Machine-learning estimates, not calculations

MoSi2 (110) [I4/mmm] deposited on Pt2Ge3 (100) [Pnma]; estimated r²SCAN+rVV10; W_sep: 3.05 J m⁻²
R-3 NiTiO3(0001) on P-3m1 ZrS2(0001); estimated r²SCAN+rVV10; W_sep: 0.76 J m⁻²
WC (11-20) [P-6m2] deposited on RbTmS2 (10-14) [R-3m]; estimated r²SCAN+rVV10 (remark: this method failed a lab check: work of separation); W_sep: 1.56 J m⁻²
PtAl (100) [P2_13] deposited on Ta2C (0001) [P-3m1]; estimated r²SCAN+rVV10; W_sep: 4.16 J m⁻²
LiH (100) [Fm-3m] deposited on AgCuS (010) [Cmcm]; estimated r²SCAN+rVV10; W_sep: 0.35 J m⁻²
Nb3Au (110) [Pm-3n] deposited on Ga7Te10 (01-12) [R32]; estimated r²SCAN+rVV10 (remark: this method failed a lab check: work of separation); W_sep: 2.7 J m⁻²
YRh2 (100) [Fd-3m] deposited on CuBSe2 (101) [I-42d]; estimated r²SCAN+rVV10 (remark: this method failed a lab check: work of separation); W_sep: 2.55 J m⁻²
NiSi2 (110) [Fm-3m] deposited on Ni2Ge (100) [Pnma]; estimated r²SCAN+rVV10; W_sep: 2.45 J m⁻²